Machine-learning estimates, not calculations

surrogate r²SCAN+rVV10 gives Pd$_2$Si(11-21) (P-62m) on top of TaRu(110) (P4/mmm) a work of separation of 3.97 J/m².
surrogate r²SCAN+rVV10 gives Pm-3m FeRh(100) on C2/m HgCdO2(100) (remark: this method failed a lab check: work of separation) a work of separation of 3.3 J/m².
surrogate r²SCAN+rVV10 gives NaTmS$_2$(10-14) (R-3m) on top of LaTaO$_4$(100) (P2$_1$/c) a work of separation of 1.02 J/m².
surrogate r²SCAN+rVV10 predicts that P4/mmm CuAu(001) on P42/mnm CoF2(101) (remark: this method failed a lab check: work of separation) has a work of separation of 1.15 J/m².
surrogate r²SCAN+rVV10 gives P42/mnm GeO2(110) on Cmcm NaAlF4(010) a work of separation of 0.37 J/m².
surrogate r²SCAN+rVV10 predicts that PtSn(10-10) (P6$_3$/mmc) on top of RbSmSe$_2$(0001) (R-3m) (remark: this method failed a lab check: work of separation) has a work of separation of 0.38 J/m².
surrogate r²SCAN+rVV10 predicts that Nb(111) (Im-3m) on top of PdTe(10-10) (P6$_3$/mmc) has a work of separation of 3.23 J/m².
surrogate r²SCAN+rVV10 gives ZrTe$_5$(010) (Cmcm) on top of Ni$_3$Sn$_4$(20-1) (C2/m) a work of separation of 0.85 J/m².